# Neural-network predictions

[ML-r²SCAN+rVV10] amorphous Si67Hf33 oxynitride with 6% N (remark: a learned potential made the glass): E = 86 GPa